Estimates, from a fitted model

ML-estimated fundamental band gap [eV]
Co3Fe7BrO13: 1.70
GaSbTe3: 0.67
Ge2Se0.25Te0.75O (Pnma): 1.10
K2TeN2: 1.84
Rb3Co0.6Fe0.4O2: 1.62
NbAlO3.92S0.08: 4.26
MgAl2S0.5Se3.5 (R-3m): 3.32
Ba0.97Sr0.03Se: 3.50